Approximate values from a learned model for possibly hypothetical materials (not calculations)

According to an ML model of the study of a defect (r2SCAN+rVV10, against HSE06's band edges), Mo on Tc's site in ZnTc2O8 (P-3) (remark: further charges may be stable) has a defect formation enthalpy at mid-gap E_F under the growth conditions most favourable to the defect of 1.84 eV.
At the ML-r2SCAN+rVV10 with HSE06 band edges level, the Fᵢ defect in samarium aluminum bromide SmAl₃Br₁₂ (P1̄) (growth conditions giving the lowest defect formation energy) (remark: further charges may be stable) shows a defect formation enthalpy with the Fermi energy at midgap of 0.91 eV.